formula	space group	case	theory	remark	result
Tl2Nb6GeCl18	R-3	(01-12) surface, from the bulk band edges	ML-HSE06	-	ionization energy 5.27 eV
Hf2Si/diamond (111) metal-semiconductor junction	-	-	ML-r2SCAN with HSE06 band edges	this method failed a lab check	electron barrier 4.12 eV
orthorhombic As2O5 (100)/tetragonal Bi2OS2 (001) stack	-	-	ML-r2SCAN+rVV10 with HSE06 band edges	-	valence offset (film less substrate) -3.10 eV
GaNaTe2	C2/c	-	ML-r2SCAN+rVV10	-	bulk modulus 22.5 GPa